A fitted model's guesses for known or invented materials (not simulated directly).

compound & space group & case & functional & remark & result \\
\hline
Fe3Si2S8 & Pmmn & - & ML-HSE06 & - & high-frequency dielectric constant 7.23 \\
YPt3 on an InAs (110) substrate & - & - & ML-r2SCAN & - & interface energy per unit area 0.33 J/m² \\
SnPd12Al3 & C2 & Vac_Al×, Al-rich & ML-r2SCAN & - & defect formation enthalpy ΔH_f 3.34 eV \\
I4/mcm Co2B (110) grown on I41/amd TiO2 (101), fit 3 & - & - & ML-r²SCAN+rVV10 & this method failed a lab check & ideal work of separation 1.67 J/m² \\
CdTe/Hg0.4375Mg0.5625Te on CdTe(110) & - & - & ML-HSE06 with spin–orbit coupling & this method failed a lab check & VBO (CdTe relative to Hg0.4375Mg0.5625Te) 0.12 eV \\
InxGa1−xAs (x = 0.5625)/In0.6875Al0.3125As0.25P0.75 heterostructure, pseudomorphic on InP(001) & - & - & ML-HSE06 with spin–orbit coupling & this method failed a lab check & VBO (In0.5625Ga0.4375As relative to In0.6875Al0.3125As0.25P0.75) 0.42 eV \\
Pb3Mg4Na4 & R-3 & - & ML-r2SCAN & - & predicted electronic band gap 0.00 eV \\
Mg3Sr2S5 & Pmn21 & (010) surface, from the bulk band edges & ML-r2SCAN & - & ionisation energy 5.63 eV \\
Cr4BiB6 & Cmmm & neutral Cr vacancy, Cr-rich & ML-r2SCAN & - & defect formation enthalpy ΔH_f 1.74 eV \\
W5Pt28Mo35Co4 & Cmmm & (110) surface & ML-r2SCAN & - & surface energy 2.68 J/m² \\
amorphous As20Ge11Si8Se50Te11 & - & - & ML-r²SCAN+D3 & a learned potential made the glass & predicted band gap (tail states excluded) 1.62 eV \\
Cu3Au (111) on a ZrO2 (210) (polar orthorhombic hafnia structure) substrate & - & - & ML-r²SCAN+rVV10 with HSE06 band edges & - & φ_Bn 2.23 eV \\